Estimates from a network trained on simulations.

ML-r2SCAN run on orthorhombic Pd7Se4 (P21212, no. 18) finished: phonon-limited resistivity at 300 K = 95 μΩ cm
an ML model of a dielectric-dependent hybrid + SOC run on PbSnO3/LaScO3 heterostructure, coherently strained to (001)-oriented SrSnO3 (remark: this method failed a lab check) finished: hole barrier from the first layer into the second = 0.59 eV
ML-r2SCAN+rVV10 run on trigonal Sn5Te4 (P3m1, no. 156) finished: shear modulus = 18.4 GPa
ML-r2SCAN run on cubic SnRh2Ti3O (Fd-3m, no. 227), (110) surface plane finished: surface energy = 1.72 J/m2
ML-r2SCAN run on orthorhombic Ti2Hf3Li3As4N4 (Fmm2, no. 42) finished: formation energy = -1.33 eV/atom
ML-RPBE run on orthorhombic GaMg (Pnma, no. 62), (001) surface plane finished: adsorption energy of CO by RPBE = -0.27 eV
ML-r2SCAN run on Ag2Pt2Ti2O9 (P-3c1) finished: formation energy = -1.54 eV/atom
ML-r2SCAN run on orthorhombic Sn2Ag2Mg4Ho2Sr (Cmcm, no. 63) finished: formation energy = -0.43 eV/atom
ML-r2SCAN run on Sr6Dy4Al3Sb3O21 (R3) (remark: 4f levels left out) finished: predicted band gap = 3.42 eV
ML-r2SCAN+rVV10 run on zirconium-iron-oxygen glass (40 at.% Zr, 31 at.% Fe and 29 at.% O, ρ = 1.985 g/cm³) (remark: a learned potential made the glass) finished: Young's modulus = 118 GPa
ML-r2SCAN run on rhombohedral AlMg3La4 (R-3m, no. 166) finished: bulk modulus = 37.7 GPa
ML-r2SCAN run on monoclinic Cs9As12PbF47 (P21/m, no. 11), (010) surface plane finished: surface energy = 0.13 J/m2
ML-HSE06 + SOC run on Al0.625Ga0.375As0.9375P0.0625/InAlP (In fraction 0.875) heterostructure, coherently strained to (001)-oriented Al0.875Ga0.125As (remark: this method failed a lab check) finished: electron barrier from the first layer into the second = -0.31 eV
ML-r2SCAN with HSE06 band edges run on orthorhombic V3AcO9 (Pnma, no. 62), native vanadium interstitial, at the chemical potential limit most favorable to the defect (remark: further charges may be stable) finished: formation energy with Fermi level in mid gap = 1.29 eV
ML-r2SCAN+U run on orthorhombic NiAg2PS4 (Pmn21, no. 31) finished: formation energy = -0.28 eV/atom
ML-r2SCAN run on amorphous As91Sc9 oxide (remark: a learned potential made the glass) finished: formation energy = -1.93 eV/atom